the TiAl(110) [P4/mmm]/ScTaO4(010) [P2/c] interface was studied in ML-r²SCAN+rVV10 (remark: this method failed a lab check), where its work of separation W_sep equals 1.60 J m-2.
N on O's site in In2Ge2O7 in Fd-3m was studied in ML-HSE06 (remark: further charges may be stable), where its (0/-) defect level above the top of the valence band equals 1.42 eV.
Within an ML model of the study of a defect (r²SCAN, against HSE06's band edges), a substitutional phosphorus impurity at the germanium site (PGe) in ZnAl2GeN4 in I-42m (remark: further charges may be stable) is found to have an energy of formation of the defect with the Fermi energy at the gap centre, in the growth limit that favours it of -0.21 eV.
Ba3Pd8Si (0001) in R3m was studied in ML-r²SCAN, where its E_surf equals 0.73 J m-2.